Surrogate-model predictions for real and hypothetical materials (not simulated directly):

formula  symmetry  case  functional  result
rhombohedral Al16Sb19  R3  at 300 K  ML-r2SCAN+rVV10  median mean free path of heat carriers 265 nm
monoclinic MgZn2TeO6(100)  C2/c  from the bulk band edges  ML-hybrid DFT (HSE06)  EA 3.73 eV
tetragonal DyTi2Ru3  P4/mmm  -  ML-DFT (r2SCAN)  Im ε_inter at ħω = 2 eV 30.5
LaY(BF4)6  R-3  at 300 K  ML-DFT (r2SCAN)  phonon frequency below which 90% of the heat is carried 209 cm-1
tetragonal LaYBiS2  I4mm  -  ML-DFT (r2SCAN)  volume per atom 27.1 Å³/atom
La6Ta6In7Pd20Pt4  Pca21  -  ML-DFT (r2SCAN)  Im ε_inter at ħω = 3 eV 14.3
tetragonal BaSn2P2  P4_2mc  -  ML-DFT (r2SCAN)  vibrational Helmholtz energy A_vib at 298 K -36 meV per atom
tetragonal Sm5Pb3I  P4mm  -  ML-DFT (r2SCAN)  spectral width of the hyperbolic regime 0.000 eV